- (001) NaInSiO$_{4}$ surface (P2$_{1}$/c, #14): ML-r²SCAN+rVV10 ionization potential (IP) 6.23 eV
- amorphous Si$_{0.75}$B$_{0.25}$O$_{1.29}$N$_{0.39}$: ML-r²SCAN with HSE06's shift (remark: a learned potential made the glass; this method failed a lab check) predicted optical band gap (Tauc) 5.68 eV
- amorphous Te$_{56}$As$_{19}$Ge$_{16}$Se$_{9}$: an ML model of a learned potential volumetric mass density 5.13 g/cm^3
- Rb$_{2}$Tl$_{2}$PdO$_{6}$ (C2/m, #12): ML-r²SCAN average electron effective mass 0.75 m0
- (10$\bar{3}$) FeSeS surface (P2/m, #10): ML-r²SCAN ionization potential (IP) 5.04 eV
- In$_{0.5625}$Ga$_{0.4375}$As$_{0.1875}$P$_{0.8125}$/MgSe interface on GaAs(001): ML-HSE06+SOC (remark: this method failed a lab check) barrier height for electrons going from the first layer to the second layer 0.44 eV
- Y (I$\bar{4}$3m, #217), Rh as a dilute alloying solute: ML-r²SCAN solution energy E$_{sol}$ (elemental solute reference) -1.06 eV
- RbAc3Sb2Te2 (R-3m), (0001) surface: ML-r²SCAN+rVV10 ionization potential (IP) 1.65 eV
- (02$\bar{2}$1) TaS surface (R$\bar{3}$m, #166): ML-RPBE DFT (RPBE) adsorption energy for N* -0.92 eV
- Si (100)/Bi$_{2}$TeO$_{6}$ (110): ML-r²SCAN+rVV10 with HSE06 band edges barrier height for holes going from the film to the substrate 2.24 eV
- amorphous ZrO$_{2}$-SrO-Ta$_{2}$O$_{5}$ (molar ratio 58.9:30:11.1): ML-r²SCAN with HSE06's shift (remark: a learned potential made the glass; this method failed a lab check) predicted optical band gap (Tauc) 5.14 eV
- amorphous MgO-Al$_{2}$O$_{3}$-SiO$_{2}$-Y$_{2}$O$_{3}$ (molar ratio 41.8:19.6:27.5:11.1): ML-r²SCAN (remark: a learned potential made the glass) predicted electronic band gap taking tail states into account 4.21 eV